Machine-learning estimates for known or invented materials

According to an ML model of a dielectric-dependent hybrid+SOC, β-Ga2O3/β-Al0.75In0.5Ga0.75O3, pseudomorphic on β-Al0.75Ga1.25O3(−201) (remark: this method failed a lab check) has an electron barrier from the first layer into the second of 0.1 eV.

According to an ML model of a dielectric-dependent hybrid+SOC, β-Al0.75In0.5Ga0.75O3/β-Ga2O3, pseudomorphic on β-Al0.5Ga1.5O3(−201) (remark: this method failed a lab check) has an electron barrier from the first layer into the second of -0.1 eV.

At the ML-DFT-r2SCAN level, a dilute Mn solute in Ti (P63/mmc) shows a heat of solution from its element of 0.1 eV.

At the ML-DD-RSH-CAM level, a K interstitial (K_i) in KTmS2 (#166) (remark: further charges may be stable; 4f levels left out) shows a transition level above valence band (+1/0) of 4.0 eV.